Surrogate-model predictions

ZrN (space group Fm-3m), Ru migration by the vacancy mechanism, rock-salt, on N's site, paired with a vacancy of N by surrogate r²SCAN -> migration barrier 3.95 eV
quartz (silicon dioxide) (space group No. 154), Ca_{Si}-V_{O} complex by ML-HSE06 (remark: shallow levels aren't counted) -> charge-state transition level (+/2+) referenced to the VBM 0.88 eV
cubic Y2O3 (space group Ia-3), Te on O's site next to a vacancy of O by ML-estimated HSE06 -> association energy (Te_{O}^2+ + V_{O}^2+ -> (Te_{O}-V_{O})^4+, positive if bound) 0.14 eV
zincblende SiGe, Au_{Si}-Na_{i} complex, an ordered alloy by estimated HSE06 (remark: shallow levels aren't counted) -> charge-state transition level (2−/−) referenced to the VBM 1.08 eV
m-hafnium dioxide, V_{O}-Cu_{i} complex by estimated HSE06 (remark: shallow levels aren't counted) -> acceptor ionization energy (−/0) 4.93 eV
gallium(III) arsenide, Ba_{Ga}-Ga_{As} complex by ML-HSE06 -> association energy (Ba_{Ga}^- + Ga_{As}^0 -> (Ba_{Ga}-Ga_{As})^-, positive if bound) 0.78 eV
HZO (space group No. 7), K_{Zr}-H_{i} complex, an ordered alloy by surrogate HSE06 (remark: shallow levels aren't counted) -> charge-state transition level (0/+) referenced to the VBM 0.91 eV
diamond-cubic Ge (space group Fd-3m), interstitial Cl next to interstitial Co by ML-predicted HSE06 -> association energy (Cl_{i}^0 + Co_{i}^+ -> (Cl_{i}-Co_{i})^+, positive if bound) 0.35 eV
rutile stannic oxide, migration of the Be_{Sn}–V_{Sn} pair, 6- charge state by ML-predicted r²SCAN -> migration barrier 2.02 eV
Y3Al5O12 (space group Ia-3d), Cr migration by the interstitial mechanism, garnet, charge +3 by ML-HSE06 -> migration barrier 1.2 eV
silicon, O_{Si}-Se_{Si} complex by estimated HSE06 -> association energy (O_{Si}^+ + Se_{Si}^+ -> (O_{Si}-Se_{Si})^2+, positive if bound) 2.27 eV
aluminum nitride, C_{Al}-Sn_{Al} complex by estimated HSE06 -> association energy (C_{Al}^- + Sn_{Al}^+ -> (C_{Al}-Sn_{Al})^0, positive if bound) 1.33 eV